Estimates from a network trained on simulations (not first-principles results)

Formula	Space group	System	Theory	Surface energy per unit area [J m-2]
BiOSi	No. 129	(113) slab	ML-r2SCAN+rVV10	0.37
CaGe2Li2Mg2	No. 166	(0001) slab	ML-r2SCAN+rVV10	0.76
ordered Sr0.5Ca0.5MnBiH	No. 51	(112) slab	ML-r2SCAN meta-GGA	0.60
In5Rh6Y	No. 65	(010) slab	ML-r2SCAN meta-GGA	1.29